Machine-learning estimates, not calculations

ML-predicted r2SCAN+rVV10 run on Pm-3m SrTl(110) on P63/mmc LaSeF(10-12) (remark: this method failed a lab check: work of separation) finished: W_sep = 1.4 J/m^2
ML-predicted r2SCAN+rVV10 run on tetragonal In(101)/hexagonal NaO(10-10) interface (remark: this method failed a lab check: work of separation) finished: W_sep = 0.8 J/m^2
ML-predicted r2SCAN+rVV10 run on Cmcm LaRh(010) on Pm-3m NbRh3(110) finished: W_sep = 3.3 J/m^2
ML-predicted r2SCAN+rVV10 run on Pm-3n Nb3Au(111) on Im-3m K(100) finished: W_sep = 1.1 J/m^2
ML-predicted r2SCAN+rVV10 run on cubic V3Sn(100)/cubic BAs(111)B interface (remark: this method failed a lab check: work of separation) finished: W_sep = 3.1 J/m^2
ML-predicted r2SCAN+rVV10 run on orthorhombic Mo2C(101)/orthorhombic BaZnF4(010) interface (remark: this method failed a lab check: work of separation) finished: W_sep = 0.8 J/m^2
ML-predicted r2SCAN+rVV10 run on cubic CuI(100)/rhombohedral LaCuO2(01-12) interface finished: W_sep = 0.6 J/m^2
ML-predicted r2SCAN+rVV10 run on orthorhombic SrRuO3(010)/trigonal Sc2C(10-10) interface finished: W_sep = 4.8 J/m^2
ML-predicted r2SCAN+rVV10 run on cubic LaRu2(111)/cubic Cr(111) interface finished: W_sep = 3.4 J/m^2
ML-predicted r2SCAN+rVV10 run on cubic NdPt2(111)/hexagonal AlTi4N3(0001) interface finished: W_sep = 3.8 J/m^2
ML-predicted r2SCAN+rVV10 run on orthorhombic HfGe2(021)/cubic GaAs(110) interface (remark: this method failed a lab check: work of separation) finished: W_sep = 0.8 J/m^2
ML-predicted r2SCAN+rVV10 run on Fm-3m NaCl(110) on I-42d CuInS2(110) finished: W_sep = 0.7 J/m^2
ML-predicted r2SCAN+rVV10 run on orthorhombic Ni2Si(001)/hexagonal V2AlC(0001) interface finished: W_sep = 4.9 J/m^2
ML-predicted r2SCAN+rVV10 run on rhombohedral MoB2(10-14)/monoclinic Ba2Bi2O5(100) interface (remark: this method failed a lab check: work of separation) finished: W_sep = 1.5 J/m^2
ML-predicted r2SCAN+rVV10 run on tetragonal CuAl2(211)/TiSi2(010) (Cmcm) interface finished: W_sep = 2.9 J/m^2
ML-predicted r2SCAN+rVV10 run on Pbam Ru5Si3(110) on Fm-3m Mg2Ge(111) (remark: this method failed a lab check: work of separation) finished: W_sep = 2.5 J/m^2